formula, space group, functional, result
U2FeIr3, P-43n, ML-r2SCAN, energy advantage of parallel spin alignment over the best alternative arrangement -16 meV per magnetic atom
Y2PdPt, P21/m, ML-r2SCAN, 400–700 nm absorption cross section per volume of a sphere in water in the small-particle limit 19.1 μm²/μm³